- CaZrGe2O7 in C2, monoclinic: ML-DFT (r2SCAN) effective mass of electrons along the crystallographic c axis 0.49 m₀
- MnTe(11-20) [P6_3/mmc]/BeTe(100) [F-43m] stack: ML-r²SCAN+rVV10 interface dipole potential step ΔV -0.72 eV